Estimates, from a fitted model

# ML-estimated bulk modulus [GPa]; ML-estimated Debye characteristic temperature [K]; ML-estimated ΔH_f [eV/atom]; ML-estimated melting temperature [K]; ML-estimated mean atomic volume [Å³]
Na₀.₉₆₈Ca₀.₀₃₂Al₀.₉₈Mg₀.₀₂Si₂O₆: 136 769 -3.2 1700 10.1
Fe₀.₈₄Os₀.₁₆Si: 193 596 -0.40 1600 11.5
FeTi(OH)₆: 68 504 -1.6 770 8.1
Pt₀.₈₅Ru₀.₁₅: 274 259 0.04 1700 14.9
Ba₀.₄₈Sr₁.₅₂SnO₄: 124 427 -2.8 2200 15.1
ErH₆C₃O₉: 29.4 344 -1.5 640 10.3
LaRu₄Ge₀.₁₂Sb₁₁.₈₈: 98 272 -0.36 1400 23
Ga₁₂As₁₇: 64 307 -0.33 1100 22
BaCa3RuO6: 115 408 -2.7 1900 13.8
Mn₂Ca: 59 328 0.02 1300 19.8
La₃ReS₈ (P2₁/c): 64 263 -1.7 1700 23
ZnSiS3: 39.3 303 -0.9 1100 20
Be₃Al₁.₉₇Cr₀.₀₃Si₆O₁₈ (P6/mcc): 178 803 -3.2 2000 11.8
Fe₂.₇₆Ni₀.₂₄N₁.₁: 169 413 -0.09 1300 10.4
Rb₃Lu₁₀F₃₃: 77 318 -4.2 1400 13.9
AsNO: 39.4 344 -0.47 850 14.9
Ba2FeH6: 42.4 304 -0.53 1200 13.6
Cl₀.₉₉I₀.₀₁: 5.9 145 -0.14 190 29
Na₄Sc₂Ru₂Se₃O₁₅: 61 389 -1.9 1100 13.2
Tl3Y5O12: 146 367 -2.8 2000 14.5
Ge₂N: 67 379 0.00 1100 16.5
Yb₂Sc₂Cl₂O₅: 91 362 -3.6 2000 15.2
YCo₀.₀₉SbRu₀.₉₁ (F4̄3m): 118 283 -0.78 1800 21
PbBr4: 11.3 102 -0.56 390 36